Estimates for ideal, clean interfaces

| Crystal | Functional | Remark | Work of separation [J/m²] |
|---|---|---|---|
| Pm-3m Ca3BiN(110) on Immm K2PtS2(001) | ML-r2SCAN+rVV10 | - | 1.04 |
| pyrochlore Bi<sub>2</sub>Ir<sub>2</sub>O<sub>7</sub>(100)/Ruddlesden-Popper Ba<sub>2</sub>ZrS<sub>4</sub>(001) interface | ML-r2SCAN+rVV10 | this method failed a lab check: work of separation | 1.22 |
| cubic LaPt<sub>2</sub>(100)/cubic Ni<sub>3</sub>Ge(100) interface | ML-r2SCAN+rVV10 | - | 3.64 |
| Fm-3m Rh(100) on Fd-3m YPt2(100) | ML-r2SCAN+rVV10 | - | 4.3 |
| bcc W(110)/orthorhombic W<sub>2</sub>C(111) interface | ML-r2SCAN+rVV10 | - | 5.3 |
| orthorhombic V<sub>3</sub>B<sub>4</sub>(110)/cubic BaS(100) interface | ML-r2SCAN+rVV10 | this method failed a lab check: work of separation | 0.94 |
| AlB2-type YSi<sub>2</sub>(10-11)/monoclinic La<sub>2</sub>Si<sub>2</sub>O<sub>7</sub>(011) interface | ML-r2SCAN+rVV10 | this method failed a lab check: work of separation | 0.85 |
| hexagonal Zr<sub>5</sub>Si<sub>3</sub>(0001)/cubic ZnSe(111)A interface | ML-r2SCAN+rVV10 | this method failed a lab check: work of separation | 2.42 |